Estimates, from a fitted model

# ML-estimated band gap E_g [eV]; ML-estimated highest Raman-active frequency [cm⁻¹]; ML-estimated bulk modulus [GPa]; ML-estimated ΔH_f [eV/atom]
SnBaCsAsS₅ | 2.58 404 22 -1.10
SiNF | 6.93 1019 69 -2.20
Ba₂Bi₀.₀₁Y₀.₉₉OsO₆ [Fm3̄m] | 1.32 790 150 -2.78
GeBi₂S₄ | 0.96 314 39 -0.36
NaTc₀.₂₅I₀.₇₅O₄ | 2.82 886 30 -0.95
Ba2La2Te5 | 1.62 156 35 -1.86
Tl₂₂SnS₆C₁₆N₂F₂ | 1.50 1304 35 0.14
NOI₀.₉₉Br₀.₀₁ | 2.16 1516 10 0.23
Zr₂Sm₂S₇ | 1.56 380 80 -2.08
Ni₀.₈₅Co₀.₁₅BiO₃ | 1.53 608 110 -1.22
La₂Ge₂S₇ | 2.71 437 46 -1.42
Ce0.9Sb0.1Tl2P2S7 [P21/c] | 2.25 601 26 -0.82
Zn₀.₂₁In₀.₉₆Te₀.₀₄As₀.₇₉ | 0.55 231 57 -0.25
Au₂Sn₃MnS₈ | 1.21 357 53 -0.49
Ga2Se2.96S0.04 | 2.20 320 45 -0.84
Mg₀.₄Fe₁.₆O₃ | 1.97 699 190 -1.93
MoO₂.₅₉F₀.₄₁ | 2.77 1049 46 -2.04
Hf₃GaLiSe₈ | 1.44 304 57 -1.34
V₄GeS₇.₂O₀.₈ | 0.46 526 80 -1.09
SrGe₀.₃Zr₀.₇O₃ | 5.05 795 160 -3.37
KEuPS₀.₀₃Se₃.₉₇ | 1.94 417 20 -1.18
YbK₃Ge₂O₇ | 3.84 832 68 -2.45
Ga₀.₁GeIn₀.₉Se₃ | 1.71 331 38 -0.50
Cs0.9Rb0.1LaGeS4 | 3.52 431 23 -1.54